Estimates, from a fitted model

compound | ML-estimated thermal conductivity [W/mK]
Cl2F | 1.38
Pd2Y2O7 | 5.9
TbGeTe3 [R-3, rhombohedral] | 1.13
ZnMn3Gd4As2Se13 | 0.92
GaLu3O6 | 5.1
Sc2BaSe4 | 1.54
Al5Gd3S12 | 1.71
SrAlSb [P63/mmc] | 2.83
BaS3Ge | 1.07
Ba0.27Sr0.73SnO3 | 3.18
Sr2GeBi4Te9 | 0.55
InGeO3 | 17.0
ZrIrPb | 5.1
Ce2OS2 | 1.97
AgIn2NaSe4 | 0.97
Al0.1Yb1.9Si2O7 | 4.76